At the ML-r2SCAN+rVV10 level, La2NAt3 in C2/m, No. 12 shows an effective mass of electrons of 1.25 m₀. At the ML-r2SCAN+rVV10 level, CaY2Te4 in P2/m, No. 10 (remark: without LO-TO splitting) shows a top zone-centre optical mode of 204 cm-1. At the ML-r2SCAN meta-GGA level, Fe2HfAl in Fm-3m shows a bulk modulus of 125 GPa. According to ML-r2SCAN meta-GGA, a-GeTeS (atomic ratio Ge:Te:S = 40:7:53) (remark: a learned potential made the glass) has a static relative permittivity of 11.1. At the ML-r2SCAN meta-GGA level, Sr3HfNb4O15(010) surface in Pc, No. 7 shows an E_surf of 1.09 J/m^2. At the ML-DD-r2SCANH with spin-orbit coupling level, ScAlF4 in Cc, No. 9 shows an estimated band gap of 3.45 eV. According to ML-HSE06 + spin-orbit coupling, Hg0.1875Zn0.8125S0.75Te0.25/AlxGa1−xP (x = 0.75) on a (001) AlAs0.25P0.75 substrate (remark: this method failed a lab check) has a CBM of Al0.75Ga0.25P relative to Hg0.1875Zn0.8125S0.75Te0.25 of 0.15 eV. According to ML-r2SCAN meta-GGA, La4N2Se2S in C2/m (remark: without LO-TO splitting) has a top zone-centre optical mode of 556 cm-1. At the ML-r2SCAN meta-GGA level, a-Si–Ti–Mg–O–N (31.2 at.% Si, 2.5 at.% Ti, 1.4 at.% Mg, 57.1 at.% O and 7.8 at.% N) (remark: a learned potential made the glass) shows an estimated band gap including tail states of 2.58 eV. At the ML-r2SCAN meta-GGA level, MnBeB8Sb2P2 in R-3 shows a bulk modulus of 109 GPa. At the ML-HSE06 hybrid DFT level, a S_In center in LiIn3P2S2 in P-4m2, No. 115 (remark: further charges may be stable) shows an ε(0/-1) − Ev of 1.14 eV. According to ML-r2SCAN meta-GGA, the (0001) surface of HfSi2N4 in P-3m1 has a VBM depth below vacuum of 6.58 eV.